amorphous Si85Zn15 | ML-DFT-r2SCAN (remark: a learned potential made the glass) | mean number of nearest neighbours 6.2
amorphous Co59P33B8 | ML-DFT-r2SCAN (remark: a learned potential made the glass) | mean number of nearest neighbours 10.2
a-Fe–B–P (54 at.% Fe, 30 at.% B and 16 at.% P) | ML-DFT-r2SCAN (remark: a learned potential made the glass) | mean number of nearest neighbours 10.7
a-W–B–N–H (16 at.% W, 58 at.% B, 13 at.% N and 13 at.% H, 2.339 g/cc) | ML-r2SCAN+rVV10 (remark: a learned potential made the glass; the potential biases the coordination) | mean number of nearest neighbours 5.2
amorphous Co–Ta–Ti alloy (62 at.% Co, 22 at.% Ta and 16 at.% Ti) | ML-DFT-r2SCAN (remark: a learned potential made the glass) | mean number of nearest neighbours 12.5
amorphous Fe–Hf–Co–Ta alloy (61 at.% Fe, 15 at.% Hf, 14 at.% Co and 10 at.% Ta) | ML-DFT-r2SCAN (remark: a learned potential made the glass) | mean number of nearest neighbours 12.6
amorphous Co83Zr10Mo7 | ML-DFT-r2SCAN (remark: a learned potential made the glass) | mean number of nearest neighbours 12.5
amorphous Si41Al8S51 | ML-r2SCAN+rVV10 (remark: a learned potential made the glass) | mean number of nearest neighbours 3.2
a-Ca–Se–S (37 at.% Ca, 30 at.% Se and 33 at.% S) | ML-r2SCAN+rVV10 (remark: a learned potential made the glass) | mean number of nearest neighbours 4.9
a-Ge–As–Te–Se (28 at.% Ge, 6 at.% As, 12 at.% Te and 54 at.% Se) | ML-r2SCAN+rVV10 (remark: a learned potential made the glass) | mean number of nearest neighbours 2.6
amorphous Fe–Co–B–C alloy (32 at.% Fe, 31 at.% Co, 32 at.% B and 5 at.% C) | ML-DFT-r2SCAN (remark: a learned potential made the glass) | mean number of nearest neighbours 11.5
a-Sb–Te–Se–S (11 at.% Sb, 58 at.% Te, 12 at.% Se and 19 at.% S) | ML-r2SCAN+rVV10 (remark: a learned potential made the glass) | mean number of nearest neighbours 2.3